Estimates, from a fitted model

# ML-estimated Hill shear modulus [GPa]; ML-estimated atomic volume [Å³]; ML-estimated highest zone-center phonon frequency [cm⁻¹]; ML-estimated Young's modulus [GPa]
ZrV0.8Mo1.2 | 44.3, 17.65, 318, 122
Nb3Si2 | 119, 15.84, 471, 300
Rb2W3SeO13 | 27.3, 15.29, 1068, 71
Fe₂GeN | 70, 11.00, 578, 182
Zr4Cd | 42.1, 22.5, 202, 112
I₀.₉₉Cl₀.₀₁ | 4.96, 43.2, 204, 12.7
Ti₃Sn₀.₅₄Ge₀.₄₆C₂ (P6₃/mmc) | 120, 12.81, 680, 287
ClSeTi₂ | 36.6, 18.52, 346, 92